NiSbAsSe2O10 (space group No. 2)
functional: ML-r2SCAN+U and HSE06
birefringence: 0.149

Bi2BaHfO6 (space group R3)
functional: ML-DFT (r2SCAN)
birefringence: 0.069